{"compound": "ZrTiWO7", "space_group": "#14", "system": "evaluated at temperature T = 300 K", "method": "ML-r2SCAN+rVV10", "monoisotopic lattice thermal conductivity [W/(m·K)]": 2.86}
{"compound": "Cu2ZnGeTe2S2", "space_group": "#31", "method": "ML-DFT (r2SCAN)", "isotope-pure κph at T = 300 K, averaged over directions (BTE, r2SCAN) [W/(m·K)]": 6.1}
{"compound": "CaHgSiS4", "space_group": "#40", "method": "ML-DFT (r2SCAN)", "isotope-pure κph at T = 300 K, averaged over directions (BTE, r2SCAN) [W/(m·K)]": 0.77}
{"compound": "Ba2PbYbO6", "space_group": "#2", "system": "evaluated at temperature T = 300 K", "method": "ML-DFT (r2SCAN)", "monoisotopic lattice thermal conductivity [W/(m·K)]": 1.62}
{"compound": "MgCdZn2S4", "space_group": "#121", "system": "evaluated at temperature T = 300 K", "method": "ML-DFT (r2SCAN)", "monoisotopic lattice thermal conductivity [W/(m·K)]": 11.0}
{"compound": "Cs3GeAs3Se3O9", "space_group": "Immm", "system": "at 300 K", "method": "ML-r2SCAN+rVV10", "monoisotopic lattice thermal conductivity [W/(m·K)]": 0.66}
{"compound": "SrBaO2", "space_group": "#123", "method": "ML-DFT (r2SCAN)", "isotope-pure κph at T = 300 K, averaged over directions (BTE, r2SCAN) [W/(m·K)]": 3.4}
{"compound": "K2WO2S2", "space_group": "C2/c", "system": "at 300 K", "method": "ML-r2SCAN+rVV10", "monoisotopic lattice thermal conductivity [W/(m·K)]": 1.01}
{"compound": "Ca3MoO6", "space_group": "#194", "system": "evaluated at temperature T = 300 K", "method": "ML-DFT (r2SCAN)", "monoisotopic lattice thermal conductivity [W/(m·K)]": 4.7}
{"compound": "Be4Sn2Ge2AsP7", "space_group": "I-4", "system": "at 300 K", "method": "ML-DFT (r2SCAN)", "monoisotopic lattice thermal conductivity [W/(m·K)]": 38}
{"compound": "Pa2Al2O7F2", "space_group": "#12", "system": "evaluated at temperature T = 300 K", "method": "ML-DFT (r2SCAN)", "monoisotopic lattice thermal conductivity [W/(m·K)]": 7.1}
{"compound": "YHf3InTe2O15", "space_group": "#156", "system": "evaluated at temperature T = 300 K", "method": "ML-DFT (r2SCAN)", "monoisotopic lattice thermal conductivity [W/(m·K)]": 4.8}
{"compound": "Ag2SiO3", "space_group": "C2/c", "system": "at 300 K", "method": "ML-DFT (r2SCAN)", "monoisotopic lattice thermal conductivity [W/(m·K)]": 1.44}
{"compound": "K3Y3NpSe8", "space_group": "R-3m", "system": "at 300 K", "method": "ML-r2SCAN+rVV10", "monoisotopic lattice thermal conductivity [W/(m·K)]": 2.52}
{"compound": "Mg2SnSiP4", "space_group": "#7", "method": "ML-r2SCAN+rVV10", "isotope-pure κph at T = 300 K, averaged over directions (BTE, r2SCAN) [W/(m·K)]": 16.1}
{"compound": "YAg2Zn2V3O12", "space_group": "#142", "system": "evaluated at temperature T = 300 K", "method": "ML-DFT (r2SCAN)", "monoisotopic lattice thermal conductivity [W/(m·K)]": 1.55}